Machine-learning estimates, not calculations

When P-62m Pt2Ge(11-21) on Pm-3m YPd3(111) is calculated with ML-estimated r2SCAN+rVV10, the ideal work of separation is 3.13 J/m².
When Ti5Si3(0001) [P63/mcm] on YPt2(100) [Fd-3m] is calculated with ML-estimated r2SCAN+rVV10, the ideal work of separation is 3.65 J/m².
When Ir4Si5(001) [P21/m] on YbIn(100) [Pm-3m] is calculated with ML-estimated r2SCAN+rVV10, the ideal work of separation is 2.73 J/m².
When In(110) [I4/mmm] on CuAlTe2(110) [I-42d] is calculated with ML-estimated r2SCAN+rVV10 (remark: this method failed a lab check: work of separation), the ideal work of separation is 0.65 J/m².
We ran ML-estimated r2SCAN+rVV10 on Pm-3m LaPb3(100) on Im-3m K(100) and found that its ideal work of separation is 0.74 J/m².
When I41/amd YSi2(001) on Pm-3m PrHg(111) is calculated with ML-estimated r2SCAN+rVV10, the ideal work of separation is 2.01 J/m².
We ran ML-estimated r2SCAN+rVV10 on YPt3(111) [Pm-3m] on MoSe2(0001) [P63/mmc] (remark: this method failed a lab check: work of separation) and found that its ideal work of separation is 1.18 J/m².
We ran ML-estimated r2SCAN+rVV10 on Nb2AlC(0001) [P63/mmc] on LaAlO3(10-14) [R-3c] (remark: this method failed a lab check: work of separation) and found that its ideal work of separation is 2.2 J/m².